crystal, symmetry, theory, remark, top optical phonon [cm⁻¹]
ScTiTaO6, P312, ML-DFT-r2SCAN, without LO-TO splitting, 775
SrNb4O8, P-31m, ML-r2SCAN+rVV10, without LO-TO splitting, 680
CuMoS2, P-1, ML-r2SCAN+rVV10, without LO-TO splitting, 432
MgTl2I8, C2/m, ML-r2SCAN+rVV10, without LO-TO splitting, 203
Ti4VN5, C2/m, ML-DFT-r2SCAN, without LO-TO splitting, 618
Ag2CdSiTe2S2, Fmm2, ML-DFT-HSE06, without LO-TO splitting, 458
Ag2NiGaF8, P-3m1, ML-r2SCAN+U, without LO-TO splitting, 537
AuSiSe2, P-1, ML-r2SCAN+rVV10, without LO-TO splitting, 520
Hf2TaNbPb4O13, Pmc2_1, ML-DFT-r2SCAN, without LO-TO splitting, 878
ordered MgTe0.8S0.2, Cm, ML-r2SCAN+rVV10, without LO-TO splitting, 337
ordered Mg0.5Cd0.5Sb, P2_12_12_1, ML-DFT-r2SCAN, without LO-TO splitting, 231
cubic antiperovskite Sr3BiN, -, ML-r2SCAN+rVV10, without LO-TO splitting, 247
trizirconium tetranitride, C2/m, ML-DFT-r2SCAN, without LO-TO splitting, 744
ordered Cs0.8Na0.2NbO3, Pm, ML-r2SCANh, without LO-TO splitting, 894
Al2Ti2PbSi2O13, P312, ML-DFT-r2SCAN, without LO-TO splitting, 1036
KCuGaF6, C2, ML-DFT-r2SCAN, without LO-TO splitting, 538
Au3SbS3, R3c, ML-DFT-r2SCAN, without LO-TO splitting, 355
Ba2ScRuO6, Fm-3m, ML-DFT-r2SCAN, without LO-TO splitting, 755
SrAgAs, P6_3/mmc, ML-r2SCAN+rVV10, without LO-TO splitting, 178
Ba4Ra2Ti3Sn3O18, Pmn2_1, ML-DFT-r2SCAN, without LO-TO splitting, 778
Gd(NO3)3·6H2O, P-1, ML-r2SCAN+U, without LO-TO splitting, 3775
ScIO4, I4_1/a, ML-DFT-r2SCAN, without LO-TO splitting, 742
RaAu2Se2, I4_1/amd, ML-r2SCAN+rVV10, without LO-TO splitting, 243
CaPd2As2, I4/mmm, ML-DFT-r2SCAN, without LO-TO splitting, 243